# Approximate values from a learned model

With ML-r2SCAN, we obtain for Cr1 Fe1 V1 in No. 99 an elastic constant (C66) of 95.2 GPa. Calculations on Cu1 Pd3 Sr4 in No. 25 with ML-r2SCAN yield an elastic constant (C66) of 22.6 GPa.